Approximate values: calculated results with some random noise added.

The approximate r²SCAN result for the relative energy E<sub>rel</sub> at the silicon site in the 1st atomic plane of Si<sub>0.75</sub>Ge<sub>0.25</sub> (main interface site taken as zero) of Pb in place of Ge or Si at the interface of Si0.75Ge0.25 on Si(001) (1.69×10¹⁴ per cm²) (remark: the alloy is an ordered stand-in) is 0.04 eV.
The approximate r²SCAN data give the energy relative to the main interface site (In site, third atomic layer of InP) for Mn in place of Ga or In at the interface of In0.5Ga0.5As on InP(001) (1.43×10¹⁴ per cm²) as 0.11 eV.
The approximate r²SCAN value of the site energy when replacing arsenic in the interior of In<sub>0.5</sub>Ga<sub>0.5</sub>As, with the main interface site taken as zero for carbon substituted for arsenic at the interface of In<sub>0.5</sub>Al<sub>0.5</sub>As grown on In<sub>0.5</sub>Ga<sub>0.5</sub>As(001) (1.44×10¹⁴ cm⁻²) is 0.17 eV.
For S in place of Ge or Si at the interface of Ge on Si0.25Ge0.75(001) (1.59×10¹⁴ per cm²) (remark: the alloy is an ordered stand-in), we find the approximate r²SCAN relative energy E<sub>rel</sub> at the germanium site in the 1st atomic plane of Si<sub>0.25</sub>Ge<sub>0.75</sub> (main interface site taken as zero) to be about 0.1 eV.
Turning to In replacing Ge or Si at the interface between Ge and the Si(001) substrate (1.69×10¹⁴ cm⁻²), the approximate r²SCAN substitutional impurity energy in the first atomic plane of germanium, referenced to the principal interfacial site amounts to about 0.23 eV.
If approximate r²SCAN is used for Al in place of Ge or Si at the interface of Si0.5Ge0.5 on Si(001) (1.69×10¹⁴ per cm²) (remark: the alloy is an ordered stand-in), the resulting site energy when replacing germanium in the interior of Si<sub>0.5</sub>Ge<sub>0.5</sub>, with the main interface site taken as zero is about 0.02 eV.
The table lists the approximate r²SCAN site energy when replacing arsenic in the interior of GaAs, with the main interface site taken as zero for phosphorus substituted for arsenic at the interface of AlAs grown on GaAs(001) (1.56×10¹⁴ cm⁻²) as about 0.13 eV.
Evaluating the substitutional impurity energy in the first atomic plane of germanium, referenced to the principal interfacial site for Tl_Ge at the GaAs/Ge(001) heterointerface (1.55×10¹⁴ cm⁻²) with approximate HSE06 gives 0.0 eV.
Applied to the Si<sub>0.5</sub>Ge<sub>0.5</sub>/Si(001) heterostructure with an interfacial Ge or Si atom replaced by Sb (1.69×10¹⁴ cm⁻²) (remark: the alloy is an ordered stand-in), approximate HSE06 gives the site energy when replacing germanium in the interior of Si<sub>0.5</sub>Ge<sub>0.5</sub>, with the main interface site taken as zero as about 0.04 eV.
For Mg replacing Ge or Si at the interface between Ge and the Si(110) substrate (1.59×10¹⁴ cm⁻²), the energy difference ΔE (substitutional site in the 3rd Si atomic plane minus main interfacial site) expected from approximate r²SCAN is about 1.0 eV.
Result for the Si<sub>0.5</sub>Ge<sub>0.5</sub>/Si(111) heterostructure with an interfacial Ge or Si atom replaced by Tl (1.95×10¹⁴ cm⁻²) (remark: the alloy is an ordered stand-in), approximate r²SCAN level, substitutional dopant energy in the sixth silicon atomic layer from the interface, referenced to the primary interface site: 0.22 eV.
When Mn replacing Ga or In at the interface of In<sub>0.5</sub>Ga<sub>0.5</sub>As grown on InP(001) (1.43×10¹⁴ cm⁻²) is treated with approximate HSE06, the relative energy E<sub>rel</sub> at the indium site in the 1st atomic plane of InP (main interface site taken as zero) is 0.1 eV.
The approximate HSE06 value of the site energy when replacing germanium in the interior of Si<sub>0.5</sub>Ge<sub>0.5</sub>, with the main interface site taken as zero for the Si<sub>0.5</sub>Ge<sub>0.5</sub>/Si(110) heterostructure with an interfacial Ge or Si atom replaced by Mg (1.19×10¹⁴ cm⁻²) (remark: another sort of site lies lower; the alloy is an ordered stand-in) is -0.04 eV.
For the E(interstitial in Si<sub>0.5</sub>Ge<sub>0.5</sub> bulk) − E(main interface site) of Na as an interstitial at the interface of Si0.5Ge0.5 on Ge(001) (1.55×10¹⁴ per cm²) (remark: the alloy is an ordered stand-in), approximate HSE06 yields about 0.04 eV.
Within approximate r²SCAN, the relative energy E<sub>rel</sub> at the nitrogen site in the 1st atomic plane of In<sub>0.25</sub>Ga<sub>0.75</sub>N (main interface site taken as zero) for carbon substituted for nitrogen at the interface of In<sub>0.25</sub>Ga<sub>0.75</sub>N grown on GaN(0001) (2.85×10¹⁴ cm⁻²) comes to 0.01 eV.
The approximate r²SCAN prediction for the energy difference ΔE (substitutional site in the 3rd Si atomic plane minus main interfacial site) of B replacing Ge or Si at the interface between Ge and the Si(001) substrate (1.69×10¹⁴ cm⁻²) is about 0.16 eV.
